According to ML-r2SCANh, ZrZn8Ge7Sb4As12 in P1, triclinic has an estimated band gap of 1.00 eV.
According to ML-DFT (r2SCAN), a-HfO2 with a crystalline Fe3TaN4 overlayer (remark: a learned potential made the glass) has a unrelaxed work of separation of 2.01 J/m².
At the ML-DFT (r2SCAN) level, the (11-2) surface of La3Mg2AlSb2O12 in C2/c shows a surface energy of 1.05 J/m².
According to ML-DFT (r2SCAN), HfNi2Si2 on diamond(001) has an interface energy of 3.89 J/m².
According to ML-r2SCAN+rVV10, SrS(100) on CaAgP(10-10) (remark: this method failed a lab check) has a work of separation of 0.90 J/m².
According to ML-HSE06 with spin–orbit coupling, In0.5625Ga0.4375P/Al0.4375Ga0.5625As on In0.0625Al0.9375As(001) (remark: this method failed a lab check) has a hole barrier from the first layer into the second of -0.22 eV.
According to ML-DFT (r2SCAN), nickel containing dissolved technetium at 550 kelvin has a free energy of segregation to grain boundaries of -0.22 eV.
At the ML-DFT (r2SCAN) level, Ga5B8 in I4/mmm, tetragonal shows a formation energy of 0.25 eV per atom.
At the ML-hybrid DFT (HSE06) level, YHfTaS6 in Pna21, orthorhombic shows a static dielectric constant of 27.7.
At the ML-DFT (r2SCAN) level, BaAgMgF6 in C2/m, monoclinic shows a static dielectric constant of 8.4.
At the ML-r2SCAN+U+rVV10 level, TlNiIrCl6 in P312, trigonal shows a hole mass of 2.58 m_e.
At the ML-DFT (r2SCAN) level, the (100) facet of TiSi2N4 in I-42d, tetragonal shows an ionization potential of 5.76 eV.
According to ML-RPBE, the (0001) facet of Ti2Mo4GaSnC4 in P-6m2, hexagonal has an adsorption energy of H by RPBE of -0.46 eV.
According to ML-DFT (r2SCAN), amorphous Ni64Ti25W11 (at.%) (remark: a learned potential made the glass) has a formation energy of -0.17 eV/atom.
According to ML-r2SCAN+D3, amorphous Ga5Si10Se85 (at.%) (remark: a learned potential made the glass) has an estimated gap without tail states of 1.61 eV.
According to ML-r2SCAN+rVV10, Na(110) in contact with TiSi(001) (remark: this method failed a lab check) has a work of separation of 1.04 J/m².
According to ML-DFT (r2SCAN), a-HfSiO4 with a CoNi overlayer (remark: a learned potential made the glass) has a unrelaxed work of separation of 1.09 J/m².
According to ML-r2SCAN with HSE06 band edges, interstitial ruthenium in RuOCl4 in I4, tetragonal (at the defect's most favorable μ limit) (remark: further charges may be stable) has a formation energy with Fermi level in mid gap of 1.63 eV.
At the ML-DFT (r2SCAN) level, Co2MgB2 in Immm shows a plasma frequency of 2.71 eV.
At the ML-DFT (r2SCAN) level, Ir at infinite dilution in face-centered cubic Au shows a heat of solution from its element of 1.30 eV.
At the ML-DD-RSH-CAM level, a selenium monovacancy in GaAlSe2 in P3m1, trigonal (remark: further charges may be stable) shows a transition level above valence band (+1/0) of 0.57 eV.
At the ML-DFT (r2SCAN) level, Cs3RbAu2Bi2 in Pm (temperature: 300) shows a mean lattice thermal conductivity with one isotope of each element at 300 K by the Boltzmann equation in r2SCAN of 0.294 W/(m K).
According to ML-r2SCAN+rVV10 with HSE06 band edges, BPO4(100)/hexagonal CuI(10-10) has a valence offset (film less substrate) of -6.61 eV.
At the ML-HSE06 on a learned potential's paths level, V_Ca migration in CaWF5 in P21/c, monoclinic (ion charge: 2, path: the easiest) shows a migration barrier of 1.30 eV.
According to ML-r2SCAN with HSE06 band edges, aluminum on the germanium site in γ-Ca2GeO4 (remark: further charges may be stable) has a transition level above valence band (0/-1) of 1.96 eV.
According to an ML model of a dielectric-dependent hybrid with spin–orbit coupling, the interface of β-(Al0.625Ga0.375)2O3 with β-Al0.75In0.25GaO3, (001) orientation, at the in-plane lattice constant of β-Al0.5In0.25Ga1.25O3 (remark: this method failed a lab check) has an electron barrier from the first layer into the second of -0.64 eV.
At the ML-hybrid DFT (HSE06) level, NaBaMoF6 in P312, trigonal shows an electronic permittivity of 2.06.
According to an ML model of the study of a defect (r2SCAN, against HSE06's band edges), an interstitial hydrogen atom in Ba4Ti3O10 in Fmm2, orthorhombic (remark: further charges may be stable) has a defect's formation energy in mid-gap, under the growth that favours it of 0.36 eV.
According to ML-r2SCAN+U, Cs2RbSnO4 in C2 has a mean electron effective mass of 3.6 electron masses.
According to ML-DFT (r2SCAN), Ca2MoO5 in I4mm, tetragonal has a formation energy of -2.77 eV per atom.
At the ML-r2SCAN+rVV10 with HSE06 band edges level, the Mo3Ge(100)/TmNiSb(100) contact, fit 3 (remark: this method failed a lab check; 4f levels left out) shows an electron barrier of 0.25 eV.
According to ML-r2SCAN+D3, amorphous As41Ge29Se22Te8 (remark: a learned potential made the glass) has an estimated gap without tail states of 1.25 eV.